{"compound": "In0.0625Ga0.9375As0.5P0.5–In0.375Al0.25Ga0.375As0.125P0.875 heterointerface, pseudomorphic on GaAs(001)", "method": "ML-HSE06+SOC", "remark": "this method failed a lab check", "valence band offset of In0.0625Ga0.9375As0.5P0.5 with respect to In0.375Al0.25Ga0.375As0.125P0.875 [eV]": 0.36}
{"compound": "Cd0.4375Mg0.5625Se0.625Te0.375–Al0.75Ga0.25As0.0625Sb0.9375 heterointerface, pseudomorphic on InP(001)", "method": "ML-HSE06+SOC", "remark": "this method failed a lab check", "valence band offset of Cd0.4375Mg0.5625Se0.625Te0.375 with respect to Al0.75Ga0.25As0.0625Sb0.9375 [eV]": -1.26}
{"compound": "AlAs–AlAs0.9375P0.0625 heterointerface, pseudomorphic on GaAs(001)", "method": "ML-HSE06+SOC", "remark": "this method failed a lab check", "valence band offset of AlAs with respect to AlAs0.9375P0.0625 [eV]": 0.03}
{"compound": "In0.0625Ga0.9375As0.6875P0.3125–MgSe heterointerface, pseudomorphic on AlAs(001)", "method": "ML-HSE06+SOC", "remark": "this method failed a lab check", "valence band offset of In0.0625Ga0.9375As0.6875P0.3125 with respect to MgSe [eV]": 1.70}
{"compound": "AlSb–In0.1875Al0.8125As0.375Sb0.625 heterointerface, pseudomorphic on GaSb(110)", "method": "ML-HSE06+SOC", "remark": "this method failed a lab check", "valence band offset of AlSb with respect to In0.1875Al0.8125As0.375Sb0.625 [eV]": 0.12}
{"compound": "AlAs0.3125P0.6875–In0.75Al0.25P heterointerface, pseudomorphic on GaSb(001)", "method": "ML-HSE06+SOC", "remark": "this method failed a lab check", "valence band offset of AlAs0.3125P0.6875 with respect to In0.75Al0.25P [eV]": 0.03}
{"compound": "Hg0.625Zn0.375Te–Zn0.8125Mg0.1875Te heterointerface, pseudomorphic on Zn0.125Cd0.875Se(001)", "method": "ML-HSE06+SOC", "remark": "this method failed a lab check", "valence band offset of Hg0.625Zn0.375Te with respect to Zn0.8125Mg0.1875Te [eV]": 0.58}
{"compound": "CdSe–InAs heterointerface, pseudomorphic on MgSe0.3125Te0.6875(001)", "method": "ML-HSE06+SOC", "remark": "this method failed a lab check", "valence band offset of CdSe with respect to InAs [eV]": -0.76}
{"compound": "Al0.625Ga0.375As0.5Sb0.5–InP0.5625Sb0.4375 heterointerface, pseudomorphic on MgSe0.5625Te0.4375(110)", "method": "ML-HSE06+SOC", "remark": "this method failed a lab check", "valence band offset of Al0.625Ga0.375As0.5Sb0.5 with respect to InP0.5625Sb0.4375 [eV]": -0.03}
{"compound": "Si0.21875Ge0.78125–Si0.15625Ge0.84375 heterointerface, pseudomorphic on Si0.25Ge0.75(001)", "method": "ML-HSE06+SOC", "remark": "this method failed a lab check", "valence band offset of Si0.21875Ge0.78125 with respect to Si0.15625Ge0.84375 [eV]": -0.06}
{"compound": "In0.3125Al0.6875P–In0.375Ga0.625P heterointerface, pseudomorphic on GaAs(001)", "method": "ML-HSE06+SOC", "remark": "this method failed a lab check", "valence band offset of In0.3125Al0.6875P with respect to In0.375Ga0.625P [eV]": -0.35}
{"compound": "Al0.9375Ga0.0625Sb–Zn0.25Mg0.75Se0.0625Te0.9375 heterointerface, pseudomorphic on InP(001)", "method": "ML-HSE06+SOC", "remark": "this method failed a lab check", "valence band offset of Al0.9375Ga0.0625Sb with respect to Zn0.25Mg0.75Se0.0625Te0.9375 [eV]": 1.03}
{"compound": "In0.75Ga0.25As0.8125Sb0.1875–Cd0.8125Mg0.1875S0.4375Se0.5625 heterointerface, pseudomorphic on AlSb(001)", "method": "ML-HSE06+SOC", "remark": "this method failed a lab check", "valence band offset of In0.75Ga0.25As0.8125Sb0.1875 with respect to Cd0.8125Mg0.1875S0.4375Se0.5625 [eV]": 1.24}
{"compound": "InAs0.125P0.875–Al0.8125Ga0.1875P heterointerface, pseudomorphic on GaAs(001)", "method": "ML-HSE06+SOC", "remark": "this method failed a lab check", "valence band offset of InAs0.125P0.875 with respect to Al0.8125Ga0.1875P [eV]": 0.57}
{"compound": "Hg0.0625Cd0.375Mg0.5625S–Hg0.3125Zn0.6875S heterointerface, pseudomorphic on ZnSe(001)", "method": "ML-HSE06+SOC", "remark": "this method failed a lab check", "valence band offset of Hg0.0625Cd0.375Mg0.5625S with respect to Hg0.3125Zn0.6875S [eV]": -0.67}
{"compound": "Al0.3125Ga0.6875Sb–InAs0.5625P0.4375 heterointerface, pseudomorphic on In0.8125Al0.1875P(001)", "method": "ML-HSE06+SOC", "remark": "this method failed a lab check", "valence band offset of Al0.3125Ga0.6875Sb with respect to InAs0.5625P0.4375 [eV]": 0.86}
{"compound": "GaAs0.5Sb0.5–AlAs0.875P0.125 heterointerface, pseudomorphic on GaAs(001)", "method": "ML-HSE06+SOC", "remark": "this method failed a lab check", "valence band offset of GaAs0.5Sb0.5 with respect to AlAs0.875P0.125 [eV]": 1.31}
{"compound": "Si–Si0.46875Ge0.46875Sn0.0625 heterointerface, pseudomorphic on Al0.9375Ga0.0625As(110)", "method": "ML-HSE06+SOC", "remark": "this method failed a lab check", "valence band offset of Si with respect to Si0.46875Ge0.46875Sn0.0625 [eV]": -0.33}
{"compound": "MgS0.9375Se0.0625/In0.6875Ga0.3125As on InP(001)", "method": "ML-HSE06+SOC", "remark": "this method failed a lab check", "valence band offset of MgS0.9375Se0.0625 with respect to In0.6875Ga0.3125As [eV]": -2.11}
{"compound": "GaAs0.0625P0.9375–MgS0.875Te0.125 heterointerface, pseudomorphic on GaAs(001)", "method": "ML-HSE06+SOC", "remark": "this method failed a lab check", "valence band offset of GaAs0.0625P0.9375 with respect to MgS0.875Te0.125 [eV]": 1.25}
{"compound": "InAs0.0625P0.9375–Hg0.0625Zn0.25Cd0.6875S0.0625Se0.9375 heterointerface, pseudomorphic on InP(001)", "method": "ML-HSE06+SOC", "remark": "this method failed a lab check", "valence band offset of InAs0.0625P0.9375 with respect to Hg0.0625Zn0.25Cd0.6875S0.0625Se0.9375 [eV]": 0.31}
{"compound": "In0.1875Al0.125Ga0.6875As/Al0.8125Ga0.1875As0.75Sb0.25 on In0.375Al0.625As(001)", "method": "ML-HSE06+SOC", "remark": "this method failed a lab check", "valence band offset of In0.1875Al0.125Ga0.6875As with respect to Al0.8125Ga0.1875As0.75Sb0.25 [eV]": 0.11}
{"compound": "In0.6875Ga0.3125As–GaSb heterointerface, pseudomorphic on InP(001)", "method": "ML-HSE06+SOC", "remark": "this method failed a lab check", "valence band offset of In0.6875Ga0.3125As with respect to GaSb [eV]": -0.78}
{"compound": "Zn0.5Mg0.5S0.625Se0.375–GaAs0.75Sb0.25 heterointerface, pseudomorphic on GaSb(110)", "method": "ML-HSE06+SOC", "remark": "this method failed a lab check", "valence band offset of Zn0.5Mg0.5S0.625Se0.375 with respect to GaAs0.75Sb0.25 [eV]": -1.66}
{"compound": "InAs/In0.5Ga0.5As0.5625Sb0.4375 on In0.875Al0.125As(001)", "method": "ML-HSE06+SOC", "remark": "this method failed a lab check", "valence band offset of InAs with respect to In0.5Ga0.5As0.5625Sb0.4375 [eV]": -0.33}
{"compound": "MgTe–Cd0.5625Mg0.4375Te heterointerface, pseudomorphic on CdSe0.6875Te0.3125(001)", "method": "ML-HSE06+SOC", "remark": "this method failed a lab check", "valence band offset of MgTe with respect to Cd0.5625Mg0.4375Te [eV]": -0.46}
{"compound": "Al0.25Ga0.75N/Mg0.375Zn0.625O on ZnO(10−10)", "method": "ML-HSE06+SOC", "remark": "this method failed a lab check", "valence band offset of Al0.25Ga0.75N with respect to Mg0.375Zn0.625O [eV]": 0.20}
{"compound": "In0.3125Ga0.6875As0.75Sb0.25–ZnTe heterointerface, pseudomorphic on InAs(001)", "method": "ML-HSE06+SOC", "remark": "this method failed a lab check", "valence band offset of In0.3125Ga0.6875As0.75Sb0.25 with respect to ZnTe [eV]": 0.46}
{"compound": "Si–In0.125Al0.375Ga0.5As heterointerface, pseudomorphic on GaAs(001)", "method": "ML-HSE06+SOC", "remark": "this method failed a lab check", "valence band offset of Si with respect to In0.125Al0.375Ga0.5As [eV]": 0.04}
{"compound": "GaAs0.5625Sb0.4375–In0.4375Al0.5625As0.875Sb0.125 heterointerface, pseudomorphic on InP(001)", "method": "ML-HSE06+SOC", "remark": "this method failed a lab check", "valence band offset of GaAs0.5625Sb0.4375 with respect to In0.4375Al0.5625As0.875Sb0.125 [eV]": 0.48}
{"compound": "Zn0.75Mg0.25S0.125Se0.875–Si0.125Ge0.875 heterointerface, pseudomorphic on Ge(110)", "method": "ML-HSE06+SOC", "remark": "this method failed a lab check", "valence band offset of Zn0.75Mg0.25S0.125Se0.875 with respect to Si0.125Ge0.875 [eV]": -1.78}
{"compound": "InAs/In0.3125Ga0.6875Sb on ZnSe0.0625Te0.9375(110)", "method": "ML-HSE06+SOC", "remark": "this method failed a lab check", "valence band offset of InAs with respect to In0.3125Ga0.6875Sb [eV]": -0.80}